amorphous As6Se57Te37 by ML-r2SCAN+rVV10 (remark: a learned potential made the glass) -> mass density 4.95 g cm⁻³